Within ML-HSE06 hybrid DFT, CsHoO2 (#166) (remark: 4f levels left out) is found to have a predicted energy gap of 4.22 eV.

AuCsDy2Se3Sr2Te3 (#11) was studied in ML-HSE06 hybrid DFT (remark: 4f levels left out), where its predicted energy gap equals 1.30 eV.

Ba2Ca2F12Si (#35) was studied in ML-HSE06 hybrid DFT, where its predicted energy gap equals 8.85 eV.

Hf3P2S3 (#156) was studied in ML-HSE06 hybrid DFT, where its predicted energy gap equals 0.38 eV.

K7Pr3NpH6Cl6O11 (P3m1) was studied in ML-HSE06 hybrid DFT (remark: 4f levels left out), where its predicted energy gap equals 3.70 eV.

Within ML-HSE06 hybrid DFT, Co6GeY12 (#204) is found to have a predicted energy gap of 0.00 eV.

Within ML-HSE06 hybrid DFT, Br5Cs3Hg (#62) is found to have a predicted energy gap of 3.62 eV.

Within ML-HSE06 hybrid DFT, Ca2S4Si (#4) is found to have a predicted energy gap of 4.00 eV.